ML estimates for materials that may not exist

compound; functional; remark; density [g/cm^3]
a-Sn–P–Hf–Ga–O (19.5 at.% Sn, 6.8 at.% P, 3.9 at.% Hf, 2.3 at.% Ga and 67.4 at.% O); ML-r²SCAN+rVV10; a learned potential made the glass; 5.84